Estimated by a model fitted to DFT

| Formula | Method | Work of interfacial separation [J m⁻²] |
|---|---|---|
| Pa-3 PdSb2(110) on Pm-3m Cu3Au(110) | surrogate r²SCAN+rVV10 | 2.23 |
| Nd2O2Te(103)/Li3TaO4(001) | surrogate r²SCAN+rVV10 | 1.07 |